Machine-learning estimates, not calculations

[ML-estimated HSE06] monoclinic HfO2 (P21/c), V_Hf defect with the Ba_Hf substitutional defect as its nearest neighbour: binding energy (positive if they attract) (Ba_Hf(0) + v_Hf(0) → Ba_Hf–v_Hf(0)) = 2.66 eV
[surrogate HSE06] 4H-SiC, Zn on the Si sublattice paired with one O atom in place of a host C atom at nearest-neighbour distance: association energy for O_C(+2) + Zn_Si(-2) → O_C–Zn_Si(0) = 3.33 eV